{"formula": "Ca2Ni4SnGe3", "sg": "P-4m2", "xc": "ML-DFT-r2SCAN", "predicted band gap [eV]": 0.00}
{"formula": "Si2Ni12SbS21", "sg": "P222_1", "xc": "ML-DFT-r2SCAN", "predicted band gap [eV]": 0.00}